# Values estimated by a neural network

ML-DFT-HSE06 run on triclinic Mg₄TiN₄ (space group #2) finished: electronic permittivity = 5.18
ML-DFT-HSE06 run on rhombohedral Ba₅CaAu₂O₈ (space group #148) finished: electronic permittivity = 4.43